Neural-network predictions for materials that may not exist

Al3Sc (111)/HfSiO4 (100) interface
functional: ML-r2SCAN+rVV10 with HSE06 band edges
electron Schottky barrier: 2.20 eV

In7Sc14Zr3 (space group P2_1/m, monoclinic), (011) surface plane
functional: an ML model of the study of adsorption in HSE06+D4 (starting from r2SCAN's structures)
energy of adsorption of sulfur from D4-corrected HSE06: -3.88 eV

Pt9Rh3Er4 (space group Pm-3m, cubic)
functional: ML-DFT (r2SCAN)
remark: 4f levels left out
predicted band gap: 0.00 eV

Ti5Si4 (001) deposited on hexagonal MoTe2 (0001)
functional: ML-r2SCAN+rVV10
remark: this method failed a lab check
interfacial work of separation: 1.06 J/m²